IrSi2 exhibits an ML-estimated linear thermal expansion coefficient of 9.1 10⁻⁶ K⁻¹.